Q: What does ML-r2SCAN on a learned potential's paths give for V(S) migration in Ba2InNbS6 (space group C2/m, no. 12) (ion charge: -2, path: the easiest)?
A: The barrier height for migration is 0.58 eV.

Task: estimate the ML-r2SCAN on a learned potential's paths result for B migration by the vacancy mechanism in BN (space group F-43m) (charge: 3, path: the easiest).
Answer: barrier height for migration 3.71 eV